Estimated by a model fitted to DFT

ML-estimated r²SCAN+rVV10 run on Nb(100)/TbAs(100) stack finished: W_sep = 2.4 J/m2
ML-estimated r²SCAN+rVV10 run on ScF₃(110)/Si₃Ge(112) [diamond structure (110)] stack finished: W_sep = 1.3 J/m2
ML-estimated r²SCAN+rVV10 run on Ta₄AlC₃(0001)/hexagonal MoS₂(0001) stack (remark: this method failed a lab check: work of separation) finished: W_sep = 2.1 J/m2
ML-estimated r²SCAN+rVV10 run on β-W(100)/Ag₂O₃(010) stack (remark: this method failed a lab check: work of separation) finished: W_sep = 8.2 J/m2
ML-estimated r²SCAN+rVV10 run on TaMoN(001)/Pd(110) stack finished: W_sep = 2.7 J/m2
ML-estimated r²SCAN+rVV10 run on Li(111)/TbAs(100) stack finished: W_sep = 1.4 J/m2
ML-estimated r²SCAN+rVV10 run on Au(110)/WN(0001) stack finished: W_sep = 3.4 J/m2
ML-estimated r²SCAN+rVV10 run on TaSi₂(101̄0)/WS₂(0001) stack (remark: this method failed a lab check: work of separation) finished: W_sep = 0.9 J/m2